Estimated by a model fitted to DFT

When the Mg_Hf–Cd_Hf pair in monoclinic hafnium oxide is calculated with ML-HSE06 (remark: shallow levels aren't counted), the E_c − ε(-2/-4) is 3.63 eV.
When the N_P–Ge_In pair in zinc-blende indium phosphide is calculated with surrogate HSE06 (remark: shallow levels aren't counted), the E_c − ε(+1/0) is 0.05 eV.
When the Ru_C–As_Si pair in 4H-silicon carbide in P63mc, hexagonal is calculated with surrogate HSE06 (remark: shallow levels aren't counted), the E_c − ε(+2/+1) is 1.63 eV.
We ran ML-HSE06 on Be on B's site next to interstitial Fe in h-BN in P63/mmc (remark: shallow levels aren't counted) and found that its E_c − ε(+1/0) is 3.34 eV.
When Mn on Ga's site next to Si on In's site in InGaZnO4 in P2/m (an ordered alloy) is calculated with surrogate HSE06 (remark: shallow levels aren't counted), the E_c − ε(+3/+2) is 2.8 eV.
We ran ML-predicted HSE06 on the N_i–Li_i pair in alpha-quartz germanium dioxide in P3121, trigonal (remark: shallow levels aren't counted) and found that its E_c − ε(+1/0) is 3.2 eV.
When the Cu_i–P_C pair in diamond (carbon) is calculated with estimated HSE06 (remark: shallow levels aren't counted), the E_c − ε(+2/+1) is 3.34 eV.
We ran estimated HSE06 on the K_i–P_O pair in wurtzite beryllium oxide (remark: shallow levels aren't counted) and found that its E_c − ε(+3/+2) is 8.7 eV.
When the P_O–Ga_Si pair in alpha-quartz silica in P3221, trigonal is calculated with ML-HSE06 (remark: shallow levels aren't counted), the E_c − ε(+1/0) is 5.09 eV.
We ran ML-predicted HSE06 on Fe on Ga's site next to interstitial Cu in wurtzite GaN in P63mc (remark: shallow levels aren't counted) and found that its E_c − ε(+2/+1) is 2.47 eV.
When the Mg_Sn–Cd_Sn pair in rutile tin dioxide is calculated with ML-predicted HSE06 (remark: shallow levels aren't counted), the E_c − ε(0/-1) is 1.83 eV.
We ran ML-HSE06 on the S_O–Hf_La pair in A-lanthanum oxide (remark: shallow levels aren't counted) and found that its E_c − ε(+7/+5) is 4.27 eV.
When the P_O–Cl_O pair in beta-gallium oxide in C2/m, monoclinic is calculated with estimated HSE06 (remark: shallow levels aren't counted), the E_c − ε(+5/+4) is 3.25 eV.
We ran ML-predicted HSE06 on the vanadium interstitial complexed with F substituting for S in zinc-blende ZnS (remark: shallow levels aren't counted) and found that its E_c − ε(0/-1) is 0.21 eV.
When the F_O–Be_In pair in bixbyite indium oxide in Ia-3, cubic is calculated with estimated HSE06 (remark: shallow levels aren't counted), the E_c − ε(+1/0) is 1.85 eV.
We ran surrogate HSE06 on the Hf_Zn–C_O pair in B4 zinc oxide (remark: shallow levels aren't counted) and found that its E_c − ε(+2/+1) is 1.79 eV.